Values estimated by a neural network for materials that may not exist (not first-principles results):

We ran ML-DFT-r2SCAN on the (1 0 1) face of CuFe2Pt (I4/mmm, No. 139) and found that its WF is 4.3 eV.
When CrFe3W2 (Pmma, No. 51) is calculated with ML-DFT-r2SCAN, the Drude plasma frequency is 2.7 eV.